Surrogate-model predictions

According to ML-predicted HSE06, a Be-on-Si substitution paired with a vanadium-on-Si substitution in 4H-carborundum (remark: shallow levels aren't counted) has a transition level above valence band (0/-1) of 0.65 eV.
At the ML-estimated HSE06 level, the Cu_Ga-Sn_Ga pair in β-Ga2O3 (C2/m) shows a complex binding energy, Cu_Ga(-1) + Sn_Ga(+1) → Cu_Ga–Sn_Ga(0) of 0.49 eV.
According to surrogate HSE06, Sr substituting for Y as a nearest neighbour of the Sc-on-Y substitution in bixbyite Y2O3 has a binding energy (attraction positive) for Sc_Y(0) + Sr_Y(0) → Sc_Y–Sr_Y(0) of 0.43 eV.
At the ML-predicted HSE06 level, substitutional Be on the Si site next to one As atom in place of a host N atom in beta-Si3N4 (P63/m) (remark: shallow levels aren't counted) shows a +2/+1 level, VBM-referenced of 1.13 eV.
According to ML-estimated HSE06, the O_i defect and N occupying one O site side by side in monoclinic ZrO2 has a pair binding energy (N_O(-1) + O_i(-2) → N_O–O_i(-3)) of -0.28 eV.
At the ML-estimated HSE06 level, the 1NN complex of Pd on the Si sublattice with C at an interstitial site in silicon shows an energy gain upon Pd_Si(-1) + C_i(0) → Pd_Si–C_i(-1) of 1.71 eV.
According to ML-predicted HSE06, As on Hf's site next to interstitial O in polar orthorhombic HfO2 (remark: shallow levels aren't counted) has a -3/-5 level relative to the VBM of 5.15 eV.
At the ML-HSE06 level, a nickel interstitial beside an iron atom at an interstitial site in BN (F-43m) (remark: shallow levels aren't counted) shows a transition level above valence band (+1/0) of 3.91 eV.
According to estimated HSE06, a single Li atom replacing Zr with one Sr atom in place of a host Hf atom as its nearest neighbour in HfZrO4 (Pc) (an ordered alloy) has a binding energy (positive if they attract) (between neutral defects) of 1.65 eV.
According to ML-predicted HSE06, a Fe_Al substitution beside substitutional arsenic on the nitrogen sublattice in wurtzite AlN (remark: shallow levels aren't counted) has a ε(+1/0) above the valence band maximum of 1.86 eV.
At the ML-HSE06 level, the nearest-neighbour pair of an extra Li atom between lattice sites and the In-on-Ti substitution in anatase TiO2 shows a binding energy at E_F = the host's own trapped hole's level of 0.06 eV.
According to ML-estimated HSE06, Fe at a site normally held by Al adjacent to Na substituting for Al in sapphire (Al2O3) (remark: shallow levels aren't counted) has a -2/-3 charge-state transition energy above the VBM of 5.34 eV.
According to ML-predicted r2SCAN, O migration by the vacancy mechanism in Ge (Fd-3m) (diamond-cubic, on Ge's site, paired with a vacancy of Ge, charge -2) has a migration barrier of 1.28 eV.
According to ML-estimated r2SCAN, Lu atom at an interstitial site with charge +3 in SiGe, ordered as zinc blende (the real alloy is random) has a migration barrier of 1.67 eV.
At the ML-HSE06 level, an extra N atom between lattice sites paired with one Li atom in an interstitial position at nearest-neighbour distance in bulk 2H-WSe2 shows a binding energy (positive if they attract) (Fermi level at the conduction band's bottom) of 0.98 eV.
At the surrogate HSE06 level, Sr at a site normally held by Ga and an extra F atom between lattice sites on neighbouring sites in InGaZnO4 (P2/m) (an ordered alloy) shows a binding energy (positive if they attract) (Sr_Ga(-1) + F_i(-1) → Sr_Ga–F_i(-2)) of 0.32 eV.